Estimated by a model fitted to DFT

ML-predicted HSE06 run on 4H-SiC, nearest-neighbor pair of a N atom at an interstitial site and Mg substituting for Si finished: binding energy (positive if they attract) (Fermi level at the valence band's top) = 1.56 eV
surrogate HSE06 run on HfO2 in Pca21, first-neighbour pair formed by W on the Hf sublattice and one O atom in an interstitial position finished: binding energy (positive if they attract) (W_Hf(-3) + O_i(-2) → W_Hf–O_i(-5)) = -0.22 eV
ML-predicted HSE06 run on silicon, Ag on Si's site next to Ag on Si's site finished: fixed-charge binding energy for Ag_Si(0) + Ag_Si(+1) → Ag_Si–Ag_Si(+1) = 1.63 eV
ML-predicted HSE06 run on α-Al2O3, 1NN complex of one Ba atom in place of a host Al atom with substitutional Y on the Al site finished: binding energy (positive if they attract) (Ba_Al(+1) + Y_Al(0) → Ba_Al–Y_Al(+1)) = 0.46 eV
ML-predicted HSE06 run on β-Ga2O3, complex of Mo on the Ga site and substitutional N on the O sublattice finished: binding energy (positive if they attract) (Mo_Ga(+1) + N_O(-1) → Mo_Ga–N_O(0)) = 0.84 eV
ML-HSE06 run on monoclinic ZrO2, substitutional N on the O site as a nearest neighbour of an extra Cl atom between lattice sites finished: binding energy (attraction positive) for N_O(+2) + Cl_i(+1) → N_O–Cl_i(+3) = 0.74 eV
estimated HSE06 run on α-quartz SiO2, Ga on Si's site next to Sc on Si's site (remark: shallow levels aren't counted) finished: transition level below conduction band (+1/0) = 7.25 eV
ML-HSE06 run on cubic GaAs, Cu at a site normally held by Ga adjacent to an extra N atom between lattice sites (remark: shallow levels aren't counted) finished: ε(0/-1) above the valence band maximum = 0.23 eV
ML-estimated HSE06 run on wurtzite AlN, Mn in interstitial configuration [0] finished: migration barrier = 1.29 eV
ML-estimated HSE06 run on wurtzite GaN, interstitial O beside Mn on the Ga site (remark: shallow levels aren't counted) finished: energy of the +2/+1 transition above the valence band top = 0.24 eV
ML-HSE06 run on cubic Y2O3 in Ia-3, Li occupying one Y site and Mo substituting for Y on neighbouring sites finished: reaction energy gain for Li_Y(-2) + Mo_Y(+2) → Li_Y–Mo_Y(0) = 1.39 eV
surrogate HSE06 run on zinc-blende GaP, B on Ga's site next to Li on Ga's site finished: binding energy (positive if they attract) (between neutral defects) = 0.24 eV
ML-estimated HSE06 run on bixbyite In2O3, nearest-neighbour pair of the Cr interstitial and substitutional Be on the In site (remark: shallow levels aren't counted) finished: transition level above valence band (+2/+1) = 1.86 eV